ML estimates

[ML-HSE06] amorphous Y34Si33La25Sc8 oxide (remark: a learned potential made the glass): estimated bandgap with tail states = 5.53 eV
[ML-HSE06] amorphous Pt47Si40Sc13 oxide (remark: a learned potential made the glass): estimated bandgap with tail states = 4.19 eV